ML-r²SCAN predicts that a neutral S vacancy (V_S) in Y3ScS6 [Ia-3, no. 206] (sulfur-rich environment) has a ΔEf of 4.62 eV.
ML-r²SCAN predicts that a neutral Zr vacancy (V_Zr) in Ba4ZrN4 [P-1, no. 2] (zirconium-rich environment) has a ΔEf of 7.20 eV.
ML-r2SCAN+U gives a neutral O vacancy (V_O) in BaNi(CO3)2 [R-3m, no. 166] (oxygen-rich environment) a ΔEf of 4.55 eV.
ML-r²SCAN predicts that a neutral C vacancy (V_C) in TcGeMo6As2C2 [P63/mmc, no. 194] (carbon-rich environment) has a ΔEf of 0.45 eV.
ML-r²SCAN gives a neutral O vacancy in Mg2As2O7 [P-1] (O-rich) a ΔEf of 2.10 eV.
ML-r²SCAN gives a neutral Hf vacancy (V_Hf) in Zn2HfO4 [Pnma, no. 62] (hafnium-rich environment) a ΔEf of 15.43 eV.
ML-r²SCAN gives a neutral Cr vacancy in BaCr2O4 [I41/a] (Cr-rich) a ΔEf of 4.66 eV.
ML-r²SCAN predicts that a neutral Ga vacancy (V_Ga) in Ga4As3N [P-43m, no. 215] (gallium-rich environment) has a ΔEf of 2.63 eV.
ML-r²SCAN gives a neutral Fe vacancy (V_Fe) in SrSm2FeS5 [I4/mcm, no. 140] (iron-rich environment) a ΔEf of 1.07 eV.
ML-r²SCAN predicts that a neutral Na vacancy (V_Na) in NaGaSe2 [I-42d, no. 122] (sodium-rich environment) has a ΔEf of 3.00 eV.
ML-r²SCAN predicts that a neutral As vacancy (V_As) in Sc3MnGa3As2 [P-62m, no. 189] (arsenic-rich environment) has a ΔEf of 2.81 eV.
ML-r²SCAN predicts that a neutral Ti vacancy (V_Ti) in TiCrGe [P-62m, no. 189] (titanium-rich environment) has a ΔEf of 2.82 eV.
ML-r2SCAN+rVV10 gives a neutral S vacancy (V_S) in CsAsTeS2 [P-1, no. 2] (sulfur-rich environment) a ΔEf of 0.73 eV.
ML-r2SCAN+rVV10 predicts that a neutral Pd vacancy (V_Pd) in CoPdSeS3 [P-3m1, no. 164] (palladium-rich environment) has a ΔEf of 2.08 eV.
ML-r²SCAN gives a neutral Ir vacancy (V_Ir) in LuAg2IrPd4 [R3, no. 146] (iridium-rich environment) a ΔEf of 0.64 eV.
ML-r²SCAN predicts that a neutral O vacancy (V_O) in B3O3N [P63/m, no. 176] (oxygen-rich environment) has a ΔEf of 6.50 eV.